Surrogate-model predictions

Q: What does ML-DFT-HSE06 give for Si_Ga-Co_i in GaP (remark: shallow levels aren't counted)?
A: The transition level above valence band (+1/0) is 1.68 eV.